Formula & Space group & Functional & Predicted band gap [eV] \\
\hline
AuNaCsF$_{6}$ & Cm & ML-HSE06 hybrid DFT & 2.6 \\
B1 gadolinium nitride & - & ML-HSE06 hybrid DFT & 0.6 \\
CuScZn & R-3m & ML-HSE06 hybrid DFT & 0.0 \\
MoU$_{7}$Ca$_{24}$O$_{48}$ & Fm-3m & ML-HSE06 hybrid DFT & 3.6 \\
AlZn$_{2}$HgLiS$_{5}$ & P1 & ML-HSE06 hybrid DFT & 3.1 \\
WBSe2Te & R3m & ML-HSE06+D3 & 1.4 \\
Pa$_{2}$CeCaO$_{8}$ & I-4m2 & ML-HSE06 hybrid DFT & 3.5 \\
Gd$_{3}$La$_{3}$Rb$_{4}$Cs$_{2}$S$_{12}$ & Pnnm & ML-HSE06 hybrid DFT & 3.1 \\
ZnAgF$_{7}$ & Imma & ML-HSE06 hybrid DFT & 1.9 \\
ScCo$_{6}$O$_{8}$I & Fm-3m & ML-HSE06 hybrid DFT & 3.0 \\
Ti$_{2}$Mg$_{2}$Ca$_{3}$Te$_{2}$O$_{14}$ & Pca2$_{1}$ & ML-HSE06 hybrid DFT & 3.0 \\
Bi$_{2}$Ca$_{2}$O$_{2}$S$_{3}$ & C2/m & ML-HSE06 hybrid DFT & 2.1 \\